# Output of a DFT surrogate (not simulated directly)

Q: What does ML-r2SCAN+U and HSE06 give for the beryllium manganese tin oxide BeMn$_{2}$SnO$_{6}$ (R3)?
A: The highest polar longitudinal frequency is 772 cm-1.